Estimates from a network trained on simulations for known or invented materials (not first-principles results).

ML-HSE06 hybrid DFT run on Rb₆Li₃Ti₂NbO₁₂ [Pca2₁], (001) slab, from the bulk band edges finished: E_vac − E_CBM = 0.2 eV
ML-r²SCAN+rVV10 run on chalcopyrite GaSb₀.₅As₀.₅, at 300 K finished: median free path ℓ of the phonons that carry heat = 224 nm
ML-r2SCAN meta-GGA run on CrZr₆Cu [P4/mmm] finished: magnon energy bandwidth = 149 meV
ML-r2SCAN meta-GGA run on Ti₄CO₅ [C2/m] finished: volume = 11 Å³/atom
ML-r2SCAN meta-GGA run on TlBaIO₆ [P3̄1c] finished: electron effective mass m_e* along the c direction = 0.8 m_0
ML-r2SCAN meta-GGA run on YSc₅N₅ [Cm] finished: DOS at E_F with SOC = 0.22 per eV per atom
ML-r2SCAN meta-GGA run on BaPt2Ge [Pnma] finished: density of states at the Fermi level = 0.39 per eV per atom
ML-r²SCAN+rVV10 run on PtGe₂(010)/AlInP₂(100) [zincblende (110)] finished: interface dipole Δ = -0.2 eV